## MoNa4Se5 (space group No. 1)
ML-r2SCAN results
conduction-band effective mass: 1.59 m_e

## ErAlO3 (erbium aluminate) (space group No. 2)
ML-PBE0 results
electronic part of the relative permittivity (εel): 3.18

## Ga3O3P (space group No. 31)
ML-r2SCAN results
remark: without LO-TO splitting
top zone-centre optical mode: 738 cm⁻¹

## TiIr3 on N-terminated diamond(001)
ML-r2SCAN with HSE06 band edges results
remark: this method failed a lab check
electron barrier height: 3.37 eV

## BeHgSe2 (space group No. 92)
ML-r2SCAN+rVV10 results
estimated bandgap energy: 1.44 eV

## La2BeO2 (space group Ibam)
ML-r2SCAN results
formation energy from the elements: -2.39 eV atom⁻¹

## K2Mg2Zn14Te3Se14 (space group C2/m)
ML-vdW-DF-cx results
estimated bandgap energy: 1.02 eV

## CuGa2Ir3Mg3 (space group No. 189)
ML-r2SCAN results
formation energy from the elements: -0.40 eV atom⁻¹